Estimated by a model fitted to DFT

compound	method	remark	work of separation [J/m²]
Ti2C(110) [Fd-3m] deposited on Pt2Si(101) [I4/mmm]	surrogate r2SCAN+rVV10	-	4.46
TaB2(10-12) [P6/mmm] deposited on Co2MnGa(100) [Fm-3m]	surrogate r2SCAN+rVV10	-	4.69
KCl(100) [Fm-3m] deposited on KN3(001) [I4/mcm]	surrogate r2SCAN+rVV10	-	0.26
Pbam Ti9Se2(010) on Cmcm YGe(111)	surrogate r2SCAN+rVV10	-	1.85
Pnnm Pd2B(110) on Fm-3m Cs2SnCl6(111)	surrogate r2SCAN+rVV10	this method failed a lab check: work of separation	0.57
P2/c MgWO4(010) on Pnma ScAlO3(110)	surrogate r2SCAN+rVV10	-	1.42
YSi2(001) [I4_1/amd] deposited on ZnS(100) [F-43m]	surrogate r2SCAN+rVV10	this method failed a lab check: work of separation	1.58
AlTi4N3(0001) [P6_3/mmc] deposited on Sr2NI(0001) [R-3m]	surrogate r2SCAN+rVV10	this method failed a lab check: work of separation	0.68
HoTe(100) [Fm-3m] deposited on PbBr2(100) [Pnma]	surrogate r2SCAN+rVV10	this method failed a lab check: work of separation	0.65
TiAlN2(001) [P4/mmm] [rock salt (100)] deposited on Sr2Nb5O9(001) [P4/mmm]	surrogate r2SCAN+rVV10	-	3.07
BaMg2As2(0001) [P-3m1] deposited on Si3N4(10-10) [P6_3/m]	surrogate r2SCAN+rVV10	-	2.12
Ni2Si(001) [Pnma] deposited on Pb(111) [Fm-3m]	surrogate r2SCAN+rVV10	-	2.08
TmAu(100) [Pm-3m] deposited on K2MgH4(001) [I4/mmm]	surrogate r2SCAN+rVV10	this method failed a lab check: work of separation	0.68
Na(110) [Im-3m] deposited on Pt(111) [Fm-3m]	surrogate r2SCAN+rVV10	-	2.17
V(110) [Im-3m] deposited on Zr2Ni(211) [I4/mcm]	surrogate r2SCAN+rVV10	-	4.11
ScAl3(111) [Pm-3m] deposited on SrZnO2(001) [Pnma]	surrogate r2SCAN+rVV10	this method failed a lab check: work of separation	1.63